Neural-network predictions:

ML-r²SCAN+rVV10 run on ScPt₃ (100) (Pm3̄m)/LaVO₄ (010) (P2₁/c) junction, fit 2 (remark: this method failed a lab check) finished: work of separation (WoS) = 1.31 J/m²
ML-r²SCAN+rVV10 run on ScPO₄ (100) with a Cu (111) overlayer (remark: this method failed a lab check) finished: interfacial cleavage energy = 0.64 J/m²
ML-r2SCAN run on SnZn₂RuBa in I4mm finished: elastic shear modulus = 24.4 GPa
ML-HSE06 run on Bi₂Te₂Se in R3̄m, hydrogen at an interstitial site (remark: further charges may be stable) finished: (+1/0) thermodynamic transition level above the valence band edge = 0.69 eV
ML-r²SCAN+rVV10 with HSE06 band edges run on BN (111)A (F4̄3m)/ZnSiO₃ (100) (C2/c) heterojunction, fit 2 finished: valence band lineup (BN measured from ZnSiO₃) = 2.73 eV
ML-r²SCAN+rVV10 run on In4TeSe3 in P-62c finished: predicted bandgap energy = 0.68 eV
ML-r2SCAN run on Pd₃In₉Zn₃Mg₂Sr₄ in P6̄2m finished: room-temperature resistivity = 28.1 uOhm cm
ML-r²SCAN with HSE06 band edges run on SrTeO4 in Pbcn, F on O's site, in the growth that favours it most (remark: further charges may be stable) finished: defect formation energy at mid-gap = 0.53 eV
ML-HSE06 + spin-orbit coupling run on InGaN (In fraction 0.125)/AlGaN (Al fraction 0.875) heterojunction, coherently strained to (101̄0)-oriented AlN (remark: this method failed a lab check) finished: conduction band lineup (Al₀.₈₇₅Ga₀.₁₂₅N measured from In₀.₁₂₅Ga₀.₈₇₅N) = 1.43 eV
ML-r2SCAN run on amorphous Ti75Ta16Zr9 oxide (remark: a learned potential made the glass) finished: DC dielectric constant = 28.5
ML-r2SCAN run on Te6Ir2O in I-42m, (110) surface finished: vacuum work function = 4.84 eV
ML-r²SCAN+rVV10 run on Ba2SnO4 in Pbam, (111) surface finished: ionisation energy = 4.00 eV